Surrogate-model predictions

- β-Si3N4, Hf_Si-Zr_Si pair: ML-HSE06 binding energy (positive if they attract) (Hf_Si(0) + Zr_Si(-1) → Hf_Si–Zr_Si(-1)) 0.43 eV
- GaAs (space group F-43m), interstitial O diffusion, zinc-blende, charge 0: estimated r2SCAN rate-limiting migration barrier 1.94 eV
- bulk hexagonal BN, Sc_B-Li_i complex: ML-HSE06 binding energy (positive if they attract) (Sc_B(0) + Li_i(+1) → Sc_B–Li_i(+1)) 0.98 eV
- bixbyite In2O3 (space group Ia-3), nearest-neighbor pair of W replacing an In atom and Te substituting for O: ML-predicted HSE06 (remark: shallow levels aren't counted) thermodynamic +5/+3 level above the valence band 0.53 eV
- baddeleyite-type hafnium(IV) oxide, interstitial nitrogen atom adjacent to an interstitial vanadium atom: ML-DFT-HSE06 (remark: shallow levels aren't counted) transition level (5+/4+) above E$_v$ 1.08 eV
- CuAu-I ordered InGaAs2, F on As's site next to In on As's site, an ordered alloy: ML-predicted HSE06 (remark: shallow levels aren't counted) +1/0 level below the conduction band minimum 0.41 eV
- m-ZrO2, N occupying one O site adjacent to P at a site normally held by O: ML-predicted HSE06 stabilization energy of the pair in N_O(-1) + P_O(-1) → N_O–P_O(-2) -0.12 eV
- bulk 2H-WS2, Fe on the W sublattice and a single Sc atom replacing W on neighbouring sites: ML-HSE06 complex binding energy for total charge 0 0.2 eV
- TaC (space group Fm-3m), scandium hopping via vacancies, rock-salt, on C's site, paired with a vacancy of C: ML-predicted r2SCAN activation energy for migration 4.21 eV
- anatase (TiO2), Be_Ti-Na_Ti pair: ML-HSE06 association energy for Be_Ti(-2) + Na_Ti(-1) → Be_Ti–Na_Ti(-3) 0.78 eV
- InGaZnO4 (space group P2/m), substitutional Ca on the In sublattice next to interstitial F, an ordered alloy: estimated HSE06 binding energy evaluated at the conduction band's bottom 0.06 eV
- wurtzite GaN, substitutional Nb on the Ga site directly beside the N vacancy: ML-HSE06 binding energy with pair and constituents neutral 1.87 eV